Estimates, from a fitted model

For each compound: ML-estimated in-plane lattice constant [Å]; ML-estimated melting temperature [K]; ML-estimated Debye temperature θ_D [K]; ML-estimated coefficient of linear thermal expansion [10⁻⁶ K⁻¹]; ML-estimated formation enthalpy [eV/atom]
hexagonal ZrFe6P6 (P6/mmm): 6.002 1600 621 10.6 -0.67
rhombohedral Gd6WO12 (R-3): 9.88 2300 386 9.1 -3.53
PrGa3(BO3)4 (R32): 9.04 1500 561 7.7 -2.70
ErMo (Fm-3m): 4.147 1700 208 9.0 0.03
filled skutterudite CaAs12Ru4: 8.48 1500 358 9.6 -0.44
tetragonal EuSeCl (P4/nmm): 4.701 1400 217 17.3 -2.24
rhombohedral CsRhO2 (R-3m): 4.138 1400 229 15.9 -1.23
cubic CsCa0.98Tm0.02Cl2Br (Pm-3m): 5.192 1100 196 30.5 -2.56